Estimated by a model fitted to DFT

formula, method, remark, work of separation W_sep [J/m²]
film of cubic TiW (100) [bcc (100)] on cubic indium antimonide (100), estimated r2SCAN+rVV10, this method failed a lab check: work of separation, 2.94
Fm-3m Al(111) on I-42d CuInS2(103), estimated r2SCAN+rVV10, this method failed a lab check: work of separation, 1.25
Pm-3m ZrRu(100) on I4/mmm La2O2Te(101), estimated r2SCAN+rVV10, this method failed a lab check: work of separation, 1.54
P63/mmc Dy(10-10) on P-6m2 TaN(11-20), estimated r2SCAN+rVV10, -, 3.53
F-43m SiC(110) on Fm-3m Cs2TeCl6(110), estimated r2SCAN+rVV10, -, 0.66
film of rhombohedral nickel(II) sulfide (11-20) on rhombohedral Zr3O (10-11), estimated r2SCAN+rVV10, -, 3.99
film of cubic gallium phosphide (110) on hexagonal potassium bismuthide (0001), estimated r2SCAN+rVV10, -, 0.62
film of cubic niobium-tin (110) on face-centered cubic platinum (110), estimated r2SCAN+rVV10, -, 6.17
Fd-3m LuIr2(110) on C2/c LuNbO4(010), estimated r2SCAN+rVV10, this method failed a lab check: work of separation, 1.55
film of cubic V3Sn (110) on cubic calcium oxide (100), estimated r2SCAN+rVV10, this method failed a lab check: work of separation, 1.87
film of tetragonal barium tritelluride (100) on triclinic Bi4O7 (010), estimated r2SCAN+rVV10, -, 0.33
film of hexagonal Hf5Al3N (10-11) on orthorhombic indium monosulfide (010), estimated r2SCAN+rVV10, this method failed a lab check: work of separation, 2.64
palladium (001)/dinickel silicide (100), estimated r2SCAN+rVV10, "this method has passed no lab check, and failed one on pairs that react", 3.82
film of cubic LiZn (111) on D03 LaMg3 (110), estimated r2SCAN+rVV10, -, 1.31
P3121 BaZnO2(01-12) on P-4m2 InGaAs2(100) [zincblende (110)], estimated r2SCAN+rVV10, -, 1.18
film of rhombohedral PdCoO2 (0001) on tantalum nitride (10-11) [P-6m2], estimated r2SCAN+rVV10, -, 5.56
film of orthorhombic BaCu2S2 (101) on trigonal praseodymium(III) oxide (01-11), estimated r2SCAN+rVV10, -, 1.24
film of cubic zinc sulfide (110) on orthorhombic antimony trisulfide (101), estimated r2SCAN+rVV10, -, 0.29
film of cubic MgAu (110) on rutile-type ruthenium dioxide (100), estimated r2SCAN+rVV10, -, 2.49
film of tantalum nitride (10-11) [P-62m] on rhombohedral lanthanum aluminate (01-12), estimated r2SCAN+rVV10, this method failed a lab check: work of separation, 2.33
film of CrB-type tantalum monoboride (010) on cubic strontium titanate (110), estimated r2SCAN+rVV10, this method failed a lab check: work of separation, 2.85
film of β-DyH2 (111) on 3C-Ag (110), estimated r2SCAN+rVV10, -, 1.7
film of hexagonal Nb2AlC (0001) on orthorhombic SrCaSn (100), estimated r2SCAN+rVV10, this method failed a lab check: work of separation, 1.64
Fm-3m NaF(100) on R-3m BaNiF6(10-10), estimated r2SCAN+rVV10, -, 0.28
Rh(001) on ZrO2(111) (baddeleyite structure), estimated r2SCAN+rVV10, this method failed a lab check: a work of adhesion's change between two substrates, 1.62
film of trigonal Rb2PtC2 (10-10) on orthorhombic rubidium trisulfide (010), estimated r2SCAN+rVV10, -, 0.5
film of rutile-type ruthenium dioxide (110) on cubic HfRu (100), estimated r2SCAN+rVV10, -, 6.66
film of orthorhombic lanthanum lutetium oxide (100) on monoclinic SrBi2O4 (100), estimated r2SCAN+rVV10, -, 0.76
copper (001)/ditungsten boride (101), estimated r2SCAN+rVV10, "this method has passed no lab check, and failed one on pairs that react", 4.01
film of A15 tungsten (111) on orthorhombic tungsten ditelluride (001), estimated r2SCAN+rVV10, -, 2.14
Pm-3n V3Sb(100) on Im-3m Mo(100), estimated r2SCAN+rVV10, -, 4.89
film of cubic strontium selenide (100) on orthorhombic thorium diselenide (100), estimated r2SCAN+rVV10, -, 0.3